Surrogate-model predictions for known or invented materials (not first-principles results).

When tantalum(110) in contact with α-silicon nitride-type silicon nitride (0001) is calculated with ML-r2SCAN+rVV10 with HSE06 band edges, the φ$_{Bn}$ is 3.62 eV.
When ruthenium(0001) in contact with lanthanum aluminate (11−20) is calculated with ML-r2SCAN+rVV10 with HSE06 band edges, the φ$_{Bn}$ is 1.77 eV.
We ran ML-r2SCAN+rVV10 with HSE06 band edges on nickel(001) in contact with zinc fluoride (110) and found that its φ$_{Bn}$ is 1.71 eV.
We ran ML-r2SCAN+rVV10 with HSE06 band edges on CuPd(110) on Ta2O5(100) (B-type pentoxide structure) and found that its φ$_{Bn}$ is 0.86 eV.
When hafnium(0001) in contact with layered boron nitride-type boron nitride (0001) is calculated with ML-r2SCAN+rVV10 with HSE06 band edges, the φ$_{Bn}$ is 2.70 eV.
When CuPd(110) on TiO2-ended SrTiO3(001) (cubic perovskite structure) is calculated with ML-r2SCAN+rVV10 with HSE06 band edges, the φ$_{Bn}$ is 0.54 eV.
We ran ML-r2SCAN+rVV10 with HSE06 band edges on Ca(111) on SiO2(111) (α-cristobalite structure) and found that its φ$_{Bn}$ is 2.69 eV.
When molybdenum(110) in contact with BaO-terminated barium titanate (001) is calculated with ML-r2SCAN+rVV10 with HSE06 band edges, the φ$_{Bn}$ is 0.58 eV.
When CuPd(110) in contact with magnesium tungstate (−111) is calculated with ML-r2SCAN+rVV10 with HSE06 band edges, the φ$_{Bn}$ is 1.07 eV.
When Pt3Sn(111) on Mg-ended KMgF3(001) (cubic perovskite structure) is calculated with ML-r2SCAN+rVV10 with HSE06 band edges, the φ$_{Bn}$ is 5.10 eV.
When Ga(010) on MgTiO3(0001) (ilmenite structure) is calculated with ML-r2SCAN+rVV10 with HSE06 band edges, the φ$_{Bn}$ is 2.19 eV.
When cerium(111) in contact with β-gallia-type alumina(100) is calculated with ML-r2SCAN+rVV10 with HSE06 band edges, the φ$_{Bn}$ is 1.57 eV.
We ran ML-r2SCAN+rVV10 with HSE06 band edges on silver(001) in contact with lanthanum phosphate (001) and found that its φ$_{Bn}$ is 3.07 eV.
When rhodium(001) in contact with potassium magnesium fluoride (110) is calculated with ML-r2SCAN+rVV10 with HSE06 band edges, the φ$_{Bn}$ is 3.84 eV.
We ran ML-r2SCAN+rVV10 with HSE06 band edges on Ta(110) on SnO2(101) (rutile structure) and found that its φ$_{Bn}$ is -0.31 eV.
When Ta(110) on SrO(001) (rock salt structure) is calculated with ML-r2SCAN+rVV10 with HSE06 band edges, the φ$_{Bn}$ is 0.60 eV.
When lead(111) in contact with thorium dioxide (111) is calculated with ML-r2SCAN+rVV10 with HSE06 band edges, the φ$_{Bn}$ is 2.51 eV.
When CuAu(101) in contact with hafnium silicate (100) is calculated with ML-r2SCAN+rVV10 with HSE06 band edges, the φ$_{Bn}$ is 2.86 eV.
We ran ML-r2SCAN+rVV10 with HSE06 band edges on ruthenium(0001) in contact with lanthanum aluminate (10−10) and found that its φ$_{Bn}$ is 2.08 eV.
When palladium(001) in contact with zinc blende-type silicon carbide (110) is calculated with ML-r2SCAN+rVV10 with HSE06 band edges, the φ$_{Bn}$ is 0.94 eV.
We ran ML-r2SCAN+rVV10 with HSE06 band edges on Bi(0001) on CaCO3(10−14) (calcite structure) and found that its φ$_{Bn}$ is 3.75 eV.
We ran ML-r2SCAN+rVV10 with HSE06 band edges on titanium(0001) in contact with Hf-terminated strontium hafnate (101) and found that its φ$_{Bn}$ is 1.53 eV.
We ran ML-r2SCAN+rVV10 with HSE06 band edges on Pb(001) on TiO2(001) (anatase structure) and found that its φ$_{Bn}$ is 0.08 eV.
We ran ML-r2SCAN+rVV10 with HSE06 band edges on beryllium(0001) in contact with baddeleyite-type zirconia(111) and found that its φ$_{Bn}$ is 1.30 eV.